We used a machine-learned model to estimate what the named method would give for every value below; these are not calculations or measurements. Some random noise has been added.

For the pair dissociation energy (energy needed to split the neutral pair into isolated neutral defects) of the P-on-N substitution as a nearest neighbour of interstitial Ru in wurtzite GaN, ML-HSE06 yields 1.49 eV.
Turning to the Cu-on-Ga substitution directly beside Al occupying one Ga site in zinc-blende GaAs, the ML-HSE06 pair binding strength (energy by which the neutral pair lies below its separate neutral constituents) amounts to 0.2 eV.
For the defect-pair binding energy for Y at a site normally held by Ga adjacent to substitutional Ni on the Ga site in Ga2O3 (C2/m) (remark: all defects neutral), the ML-HSE06 value is about 0.56 eV.
Within ML-HSE06, the binding energy (drop in energy from two distant neutral defects to one neutral pair) for an extra Li atom between lattice sites as a nearest neighbour of a single Fe interstitial in In2O3 comes to 0.2 eV.
If ML-HSE06 is used for the P_O substitutional defect in the first coordination shell of the Ni_i defect in cuprite Cu2O (remark: all defects neutral), the resulting defect-defect binding energy is 2.4 eV.
In this work, the neutral-pair binding energy for a single As atom replacing O as a nearest neighbour of the Ti interstitial in anatase TiO2 at the ML-HSE06 level is 2.6 eV.
With the ML-HSE06 functional, the pair dissociation energy (energy needed to split the neutral pair into isolated neutral defects) for a vacancy on the O sublattice in InGaZnO4 (P2/m) after capturing an extra Na atom between lattice sites works out to 0.7 eV.
According to ML-HSE06, the pair binding energy (neutral charge states, negative if unbound) for a pair of adjacent defects in InGaZnO4 comprising H at a site normally held by O and the La_In substitutional defect equals about -0.2 eV.
System: the 1NN complex of the Hf-on-Si substitution with substitutional Ca on the Si site in SiC (F-43m); functional: ML-HSE06; pair stabilization energy (energy saved by combining two neutral defects into a neutral complex): about 0.5 eV.
Method: ML-HSE06; property: defect-defect binding energy; structure: the As_Se substitutional defect adjacent to a single Na adatom in monolayer MoSe2 (remark: all defects neutral); value: about 2.2 eV.
For reference, the ML-HSE06 binding energy (cost of moving the two defects far apart, all species neutral) for a pair of adjacent defects in GaAs (F-43m) comprising a single Bi atom replacing As and a single Mn atom replacing Ga is 0.5 eV.
Entry for the P-on-Ge substitution with an extra vanadium atom between lattice sites as its nearest neighbour in GeO2 (P42/mnm) (remark: all defects neutral): ML-HSE06 pairwise binding energy = about 2.1 eV.
